Rough figures, taken from calculations and perturbed at random.

The predicted energy for N-site substitution in the second GaN atomic layer with respect to the main interfacial site for Bi in place of N at the interface of AlN on GaN(0001) (2.85×10¹⁴ per cm²), using approximate r²SCAN, is 0.03 eV.
This section concerns N on O's site next to W on In's site in bixbyite In2O3 (Ia-3) (remark: the host may rearrange around N_O–W_In(+5); N_O–W_In(+5) may not be converged), whose (5+/4+) defect level above the top of the valence band in approximate r²SCAN is -0.62 eV.
Approximate r²SCAN predicts the energy of the lowest-lying structure found with net charge -2 and pair distance 3.23 Å, referenced to the closest pair for a C$_{\mathrm{N}}$-Mg$_{\mathrm{Ga}}$ pair in wurtzite GaN to be about -0.70 eV.
Approximate r²SCAN | Cl migration by the interstitial mechanism in GaAs (F-43m, zinc-blende, charge -1) | 3D migration barrier | 1.5 eV
For an interstitial fluorine atom at the interface of Al$_{0.25}$Ga$_{0.75}$N grown on (0001)-oriented GaN (at a coverage of 0.95 × 10¹⁴ atoms cm⁻²), the interfacial segregation energy relative to bulk Al$_{0.25}$Ga$_{0.75}$N at the approximate r²SCAN level of theory is -0.13 eV.
For a bilayer with PbBi$_{2}$Te$_{4}$ on top of HfS$_{3}$ (remark: this method failed a lab check: barrier for holes), the valence band offset E$_{v}$(HfS$_{3}$) − E$_{v}$(PbBi$_{2}$Te$_{4}$) at the approximate r2SCAN+rVV10 with HSE06 band edges level of theory is -1.1 eV.
In the case of a C$_{\mathrm{Si}}$-H$_{\mathrm{i}}$ pair in beta-Si$_{3}$N$_{4}$, the E$_{bind}$ (C$_{\mathrm{Si}}$[2-] + H$_{\mathrm{i}}$[-] -> (C$_{\mathrm{Si}}$-H$_{\mathrm{i}}$)[3-], energy released on pairing) from approximate PBE0 is 1.49 eV.
Using approximate HSE06, we find that the metastable (+/0) defect level below the bottom of the conduction band for a vacancy of La next to a vacancy of O in hexagonal La2O3 (P-3m1) (remark: the host may rearrange around v_La–v_O(+1); the host may rearrange around v_La–v_O(0)) is about 3.5 eV.
Property: valence band offset E$_{v}$(AlAs$_{0.4375}$Sb$_{0.5625}$) − E$_{v}$(In$_{0.5625}$Al$_{0.4375}$As); system: the AlAs$_{1-x}$Sb$_{x}$ (x = 0.5625)/In$_{x}$Al$_{1-x}$As (x = 0.5625) interface, (001) orientation, at the in-plane lattice constant of InP; approximate HSE06+SOC value: 0.3 eV.
For a bilayer with MgAl$_{2}$Se$_{4}$ on top of SnS$_{2}$ (remark: unreliable, as it has next to no gap), approximate r2SCAN+rVV10 with HSE06 band edges gives the conduction band offset E$_{c}$(MgAl$_{2}$Se$_{4}$) − E$_{c}$(SnS$_{2}$) as 1.52 eV.
